These calculated values have been blurred a little, so none is exact.

Going by approximate HSE06 hybrid DFT, the [0 0 1] migration barrier for Ge migration by the interstitial mechanism in ZrSiO4 (I41/amd, zircon-type, charge +4) (remark: r2SCAN's barrier changed by +0.51 eV from the smaller supercell to the larger, so it may not be converged in the cell's size) should be about 1.7 eV.
The approximate r2SCAN meta-GGA functional places the migration barrier for 3D diffusion for arsenic diffusing interstitially in bixbyite Sc2O3 (q=+5) (remark: r2SCAN's barrier changed by -0.57 eV from the smaller supercell to the larger, so it may not be converged in the cell's size) at about 1.95 eV.
The [1 0 0] migration barrier obtained with approximate r2SCAN meta-GGA for boron diffusing interstitially in ordered ferroelectric Hf0.5Zr0.5O2 (q=+3) is about 1.04 eV.
The approximate HSE06 hybrid DFT migration barrier for 3D diffusion for germanium diffusing interstitially in zinc blende ZnS (q=+2) (remark: The lowest form's or the saddle's largest moves, in the smaller cell and then in HSE06, add up to over 0.8 Å, so HSE06's value is less sure) is 0.58 eV.
For a system consisting of S migration by the vacancy mechanism in C (Fd-3m, diamond-cubic, on C's site, paired with a vacancy of C, charge 0) (remark: The program warned of excitonic_instability at the lowest form or on the highest hop, so an electronic state may not be the lowest), the approximate r2SCAN meta-GGA migration barrier for 3D diffusion is 8.31 eV.
Here the migration barrier for 3D diffusion for Zr migration by the vacancy mechanism in Ta (Im-3m, bcc, on Ta's site, paired with a vacancy of Ta) is given by approximate r2SCAN meta-GGA as about 1.3 eV.
For the migration barrier for 3D diffusion for magnesium diffusing interstitially in fluorite-type CaF2 (q=+2), the approximate r2SCAN meta-GGA value is about 2.4 eV.
For lithium diffusing interstitially in diamond-cubic C (q=+1), we find the approximate HSE06 hybrid DFT migration barrier for 3D diffusion to be about 1.7 eV.
Here the migration energy for two-dimensional diffusion in the (0 0 1) plane for Ta migration by the interstitial mechanism in BeO (P63mc, wurtzite, charge +5) (remark: r2SCAN's barrier changed by +0.32 eV from the smaller supercell to the larger, so it may not be converged in the cell's size; In r2SCAN another form that isn't compact lies up to 0.2 eV below the one that the barrier counts from) is given by approximate r2SCAN meta-GGA as about 2.0 eV.
The approximate r2SCAN meta-GGA prediction for the migration energy for two-dimensional diffusion in the (1 0 -1) plane of Vac(Ti)-mediated Hf(Ti) diffusion in anatase TiO2 (q=-4) (remark: The r2SCAN search in 216 sites also met a path whose top is at only about 2.3 eV) is about 2.66 eV.
In approximate r2SCAN meta-GGA, the migration energy for two-dimensional diffusion in the (0 0 1) plane associated with boron diffusing interstitially in wurtzite GaN (q=+3) is about 0.81 eV.
